Estimated by a model fitted to DFT

When a vacancy–vacancy defect pair (V_{Al}–V_{Al}) in alpha-aluminum(III) oxide is calculated with ML-predicted HSE06, the binding energy Eb (energy cost of separating the pair) for Fermi level at the valence band maximum is -0.37 eV.
We ran estimated HSE06 on a N–Se defect pair (N_{i}–Se_{O}) in hafnium(IV) oxide (space group Pca2_1, orthorhombic) and found that its binding energy Eb (energy cost of separating the pair) for Se_{O}^{×} + N_{i}^{•} -> (Se_{O}-N_{i})^{•} is 0.56 eV.